Formula	Symmetry	Theory	Spin polarisation of the current [%]
Ni12Rh3Co	P4/mmm, no. 123	ML-DFT (r2SCAN)	42